ML estimates for materials that may not exist (not simulated directly):

| Compound | Space group | Case | Theory | Remark | Result |
|---|---|---|---|---|---|
| interface of β-AlGaO3 with β-Ga0.5Al1.5O3 grown on β-In0.25Ga1.75O3(001) | - | - | an ML model of a dielectric-dependent hybrid + spin-orbit coupling | this method failed a lab check | VBM of β-AlGaO3 relative to β-Al1.5Ga0.5O3 0.19 eV |
| glassy Ca0.71Al0.24Ta0.05O1.195 | - | - | ML-r2SCAN+rVV10 | a learned potential made the glass | elastic modulus (E) 81 GPa |
| interface between IrTe2 and BAs(001) | - | - | ML-DFT-r2SCAN | - | interfacial energy 0.66 J/m2 |
| glassy Hf0.78Al0.12Ba0.1O1.84 | - | - | ML-r2SCAN+rVV10 | a learned potential made the glass | dens. 8.34 g/cm³ |
| glassy P0.72Ge0.19Zr0.09OxNy (N/(N+O) = 0.48) | - | - | ML-DFT-r2SCAN | a learned potential made the glass | εs 8.1 |
| crystalline Re on a HfO2 substrate, interfacial oxygen 4.5 nm⁻² | - | - | ML-DFT-r2SCAN | a learned potential made the glass; this method failed a lab check | effective work function 4.57 eV |
| single-layer HfSe2/TaSe2 | - | - | ML-r2SCAN+rVV10 | - | unrelaxed work of separation W_sep 0.26 J/m2 |
| rock-salt NdS(100)/rhombohedral CsICl2(11-20) stack | - | - | ML-r2SCAN+rVV10 | this method failed a lab check | work of separation 1.50 J/m2 |
| Ca2InSi | No. 11 | (11-1) face | ML-DFT-r2SCAN | - | surface energy per unit area 0.71 J/m2 |
| Rb3Mg3MnNb3O14 | No. 2 | (120) face | ML-DFT-r2SCAN | - | ionization potential (IP) 4.64 eV |
| ErPt3 on CdSe(000-1) | - | - | ML-r2SCAN with HSE06 band edges | this method failed a lab check; 4f levels left out | electron injection barrier 0.01 eV |
| cubic CdTe(110) with a hexagonal Li3P(10-10) overlayer | - | - | ML-r2SCAN+rVV10 with HSE06 band edges | - | VBM of Li3P relative to CdTe 0.44 eV |
| Zn0.625Cd0.375S/Zn0.875Mg0.125S0.5Se0.5 on Ge(110) | - | - | ML-HSE06 + spin-orbit coupling | this method failed a lab check | VBM of Zn0.625Cd0.375S relative to Zn0.875Mg0.125S0.5Se0.5 -0.26 eV |
| Mg4Ga2SnGe3N10 | P63mc | - | ML-r2SCAN+rVV10 | - | predicted energy gap 1.17 eV |
| V3AuC | No. 221 | - | ML-DFT-r2SCAN | - | predicted energy gap 0.00 eV |
| glassy Si0.27C0.73 (3.203 g/cm3) | - | - | ML-r2SCAN+rVV10 | a learned potential made the glass | elastic modulus (E) 408 GPa |